Estimates, from a fitted model

Columns: ML-estimated Debye temperature θ_D [kelvin]; ML-estimated average atomic volume [Å³]
CeGa2Ir3 = 310 17.05
YbBrCu4 = 236 16.73
ZnPt3N = 214 13.35
YbAl10Ru2 = 424 16.32
NaPb3Ru4O12 = 363 12.25
BaRu2Ta2 = 202 21.4
BeTiNi2As2 = 403 13.16
F2 = 157 15.15
Sn5Pt = 219 24.1
Ba3Si4Ir4 = 241 21.9
Ti2.6Ni2Sn0.4 = 377 14.51
Ru0.98Re0.02 = 541 13.62
Yb3(C3Ru4)2 = 340 12.69
ScTaGaCu2 = 334 15.61
ZrCuP = 425 15.18
Na5Eu3Cu15As2Pt = 239 17.38
B2.3Mo5P0.7 = 499 12.07
Zr5Sn2Pt = 265 21.5
ErPdAs = 261 18.88
Ag3InB2Se6 = 189 21.9
EuCd2As1.82P0.18 (#139) = 225 24.9
Ta3CrTe6 = 185 24.6
PPd2 = 199 14.28
La3Al7Ag2 = 330 21.4